Predictions of a model fitted to DFT for materials that may not exist (not simulated directly)

When RuAl (110)/1L-HfS2 is calculated with ML-r2SCAN+rVV10 with HSE06 band edges (remark: this method failed a lab check), the n-type barrier height is 0.46 eV.

When AuCu3 on top of Ge (110) is calculated with ML-r2SCAN with HSE06 band edges (remark: this method failed a lab check), the n-type barrier height is 0.59 eV.

When K on the Bi site (K_Bi) in KBi2CuS4 [Cmc21] (at the defect's most favorable μ limit) is calculated with ML-r2SCAN with HSE06 band edges (remark: further charges may be stable), the defect formation enthalpy with the Fermi energy at midgap is 0.88 eV.

We ran ML-r2SCAN on HfNiCuO [P63mc] and found that its ħω_p is 3.56 eV.